However they are worded, all statements below give machine-learned estimates of the named method's results, not calculations or measurements. Some random noise has been added.

This section concerns Se on the Mo sublattice with a single Mo adatom as its nearest neighbour in monolayer MoTe2, whose pair binding energy (neutral charge states, negative if unbound) in ML-predicted HSE06 is about 2.6 eV.
For an overlayer of TiAl(101) on Hf-ended SrHfO3(010) (orthorhombic perovskite structure) with C at 3/4 monolayer coverage at the buried interface (remark: not checked against measurements), the relaxed work of separation expected from ML-predicted r2SCAN is 0.8 J/m2.
ML-predicted r2SCAN minimum segregation energy (interface minus semiconductor interior, at the most favourable site) for substitutional P where Rh3Se8 (relaxed from COD 9008145) meets Si(001) (remark: an idealized interface): -0.64 eV.
What does ML-predicted HSE06 give for the defect-pair binding energy (all species neutral, positive for attraction) of the Li interstitial and an extra C atom between lattice sites in adjacent positions in the GeO2 (P3121) lattice? 2.16 eV.
